Surrogate-model predictions

Formula; Symmetry; Case; Method; Result
HfO2; Pca21; nearest-neighbor pair of a N interstitial and Al substituting for Hf; estimated HSE06; complex binding energy for total charge +1 1.7 eV
rock-salt MgO; -; Ni at an interstitial site immediately neighbouring one La atom in place of a host Mg atom; surrogate HSE06; stabilization energy of the pair in La_Mg(+1) + Ni_i(0) + 2 e⁻ → La_Mg–Ni_i(-1) 0.46 eV
HfZrO4; Pc; La occupying one Zr site in the first coordination shell of one Ge atom in place of a host Hf atom, an ordered alloy; ML-estimated HSE06; energy lowering upon pairing, Ge_Hf(+1) + La_Zr(0) → Ge_Hf–La_Zr(+1) 0.68 eV
2H-AlN; -; nearest-neighbor pair of Nb on the Al site and I at a N site; surrogate HSE06; binding energy for I_N(0) + Nb_Al(-1) → I_N–Nb_Al(-1) 1.81 eV